Learned estimates of DFT results (not calculations).

Calculations on La$_{2}$Sc$_{4}$FeTe$_{16}$ in Pmmn with ML-r2SCAN+rVV10 yield a formation energy per atom of -1.04 eV atom⁻¹. With ML-r²SCAN, we obtain for Sc$_{8}$Si$_{5}$ in I4/mcm a formation energy per atom of -0.74 eV atom⁻¹.